Machine-learning estimates, not calculations

Compound & Space group & Case & Theory & Result \\
\hline
baddeleyite-type hafnium(IV) oxide & - & Te replacing O neighboring As replacing Hf (TeO–AsHf) & ML-predicted hybrid DFT (HSE06) & binding energy of the complex ((As$_{\mathrm{Hf}}$-Te$_{\mathrm{O}}$)[1-] formed from As$_{\mathrm{Hf}}$[1-] + Te$_{\mathrm{O}}$[0], positive if bound) 1.42 eV \\
InGaZnO4 & P2/m & Cd on In's site next to interstitial H, an ordered alloy & ML-hybrid DFT (HSE06) & binding energy of the complex ((Cd$_{\mathrm{In}}$-H$_{\mathrm{i}}$)[1+] formed from Cd$_{\mathrm{In}}$[0] + H$_{\mathrm{i}}$[1+], positive if bound) 0.27 eV \\
theta-aluminum(III) oxide & - & Y replacing Al neighboring Ca replacing Al (YAl–CaAl) & ML-estimated hybrid DFT (HSE06) & binding energy of the complex (p-type limit, E$_{F}$ = E$_{v}$, positive if bound) 0.02 eV \\
4H-carborundum & - & Ga replacing Si neighboring As replacing C (GaSi–AsC) & ML-estimated hybrid DFT (HSE06) & binding energy of the complex (n-type limit, E$_{F}$ = E$_{c}$, positive if bound) 0.56 eV \\
wurtzite GaN & P63mc & As on Ga's site next to Ge on Ga's site & ML-predicted hybrid DFT (HSE06) & binding energy of the complex ((As$_{\mathrm{Ga}}$-Ge$_{\mathrm{Ga}}$)[3+] formed from As$_{\mathrm{Ga}}$[2+] + Ge$_{\mathrm{Ga}}$[1+], positive if bound) -0.94 eV \\
α-quartz SiO2 & P3221 & Cd on Si's site next to interstitial C & surrogate hybrid DFT (HSE06) & binding energy of the complex ((Cd$_{\mathrm{Si}}$-C$_{\mathrm{i}}$)[2-] formed from Cd$_{\mathrm{Si}}$[2-] + C$_{\mathrm{i}}$[0], positive if bound) 0.67 eV \\
GaAs (gallium monoarsenide) & - & Si replacing As neighboring Mo replacing Ga (SiAs–MoGa) & surrogate hybrid DFT (HSE06) & binding energy of the complex ((Mo$_{\mathrm{Ga}}$-Si$_{\mathrm{As}}$)[0] formed from Mo$_{\mathrm{Ga}}$[1+] + Si$_{\mathrm{As}}$[1-], positive if bound) 0.57 eV \\
beta-gallium sesquioxide & C2/m & Co interstitial defect neighboring N replacing O (Co$_{\mathrm{i}}$–N$_{\mathrm{O}}$) & estimated hybrid DFT (HSE06) & binding energy of the complex ((N$_{\mathrm{O}}$-Co$_{\mathrm{i}}$)[0] formed from N$_{\mathrm{O}}$[1-] + Co$_{\mathrm{i}}$[1+], positive if bound) 0.68 eV \\
AlN (aluminium nitride) & - & Mn replacing Al neighboring Fe replacing Al (MnAl–FeAl) & ML-predicted hybrid DFT (HSE06) & binding energy of the complex ((Fe$_{\mathrm{Al}}$-Mn$_{\mathrm{Al}}$)[1+] formed from Fe$_{\mathrm{Al}}$[0] + Mn$_{\mathrm{Al}}$[1+], positive if bound) 0.22 eV \\
bixbyite In2O3 & Ia-3 & S on O's site next to interstitial F & ML-estimated hybrid DFT (HSE06) & binding energy of the complex ((S$_{\mathrm{O}}$-F$_{\mathrm{i}}$)[1+] formed from S$_{\mathrm{O}}$[2+] + F$_{\mathrm{i}}$[1-], positive if bound) 1.32 eV \\
Ge (germanium) & - & Na interstitial defect neighboring a substitutional S atom (Na$_{\mathrm{i}}$–S$_{\mathrm{Ge}}$) & estimated hybrid DFT (HSE06) & binding energy of the complex (p-type limit, E$_{F}$ = E$_{v}$, positive if bound) -0.11 eV \\
monoclinic ZrO2 & P21/c & Zn on Zr's site next to interstitial Co & surrogate hybrid DFT (HSE06) & binding energy of the complex ((Zn$_{\mathrm{Zr}}$-Co$_{\mathrm{i}}$)[0] formed from Zn$_{\mathrm{Zr}}$[2-] + Co$_{\mathrm{i}}$[2+], positive if bound) 1.71 eV \\